Approximate values: calculated results with some random noise added.

With exchange and correlation described by approximate r2SCAN meta-GGA, the dopant energy at the interface relative to that in bulk In0.5Ga0.5P for tellurium sitting on arsenic or phosphorus sites where the In0.5Ga0.5P layer meets the underlying GaAs(001) (0.78×10¹⁴ per cm²) is -0.02 eV.
With approximate r2SCAN meta-GGA, the dopant energy at the interface relative to that in bulk GaN for antimony occupying the nitrogen site at the boundary between the AlN layer and the underlying GaN(0001) (2.85×10¹⁴ per cm²) is 0.0 eV.
The approximate HSE06 hybrid DFT number for the dopant energy at the interface relative to that in bulk GaSb of P in place of Sb at the interface of InAs on GaSb(001) (1.33×10¹⁴ per cm²) is -0.1 eV.
For Si0.5Ge0.5 on Ge(001) with a substitutional Mg impurity (Ge or Si site) at the interface (1.55×10¹⁴ per cm²) (remark: the alloy is an ordered stand-in), the dopant energy at the interface relative to that in bulk Si0.5Ge0.5 expected from approximate HSE06 hybrid DFT is about -0.4 eV.
In this work, the dopant energy at the interface relative to that in bulk Si0.5Ge0.5 for P incorporated on Ge or Si sites at the boundary between the Si0.5Ge0.5 layer and the underlying Si(111) (1.95×10¹⁴ per cm²) (remark: the alloy is an ordered stand-in) at the approximate r2SCAN meta-GGA level is -0.08 eV.
The approximate HSE06 hybrid DFT data give the interfacial segregation energy (Si bulk reference) for Ge on (001) Si with Tl substitution for either Ge or Si at the interface (1.69×10¹⁴ per cm²) as -0.5 eV.
What does approximate HSE06 hybrid DFT give for the dopant energy at the interface relative to that in bulk InP of nitrogen sitting on arsenic or phosphorus sites where the In0.5Ga0.5As layer meets the underlying InP(001) (1.43×10¹⁴ per cm²)? about 0.0 eV.
The approximate r2SCAN meta-GGA result for the dopant energy at the interface relative to that in bulk Si0.75Ge0.25 of interfacial Br_i in Si0.75Ge0.25/Si(110) (0.6×10¹⁴ per cm²) (remark: another sort of site lies lower; the alloy is an ordered stand-in) is -0.08 eV.
For a system consisting of the Ge/Si(110) heterojunction with Li incorporated interstitially at the interface (1.59×10¹⁴ per cm²), the approximate HSE06 hybrid DFT interfacial segregation energy (Si bulk reference) is about -0.09 eV.
The entry for As in place of Ge or Si at the interface of Si0.5Ge0.5 on Si(001) (1.69×10¹⁴ per cm²) (remark: the alloy is an ordered stand-in) records the approximate r2SCAN meta-GGA interfacial segregation energy (Si bulk reference) as 0.06 eV.
For the dopant energy at the interface relative to that in bulk In0.5Ga0.5P for silicon sitting on gallium or indium sites where the In0.5Ga0.5P layer meets the underlying GaAs(001) (0.78×10¹⁴ per cm²), the approximate r2SCAN meta-GGA value is 0.02 eV.
The approximate r2SCAN meta-GGA value of the dopant energy at the interface relative to that in bulk GaN for iron sitting on aluminum or gallium sites where the Al0.25Ga0.75N layer meets the underlying GaN(0001) (2.85×10¹⁴ per cm²) is about -0.04 eV.
As for O in place of N at the interface of In0.25Ga0.75N on GaN(0001) (2.85×10¹⁴ per cm²), the dopant energy at the interface relative to that in bulk In0.25Ga0.75N with approximate r2SCAN meta-GGA comes out at about 0.03 eV.
The approximate r2SCAN meta-GGA value of the dopant energy at the interface relative to that in bulk Si0.5Ge0.5 for Si0.5Ge0.5 on Ge(001) with a substitutional Pb impurity (Ge or Si site) at the interface (0.78×10¹⁴ per cm²) (remark: the alloy is an ordered stand-in) is about 0.04 eV.
Approximate r2SCAN meta-GGA predicts the dopant energy at the interface relative to that in bulk Si0.5Ge0.5 for S in place of Ge or Si at the interface of Si0.5Ge0.5 on Si(110) (1.19×10¹⁴ per cm²) (remark: the alloy is an ordered stand-in) to be 0.1 eV.
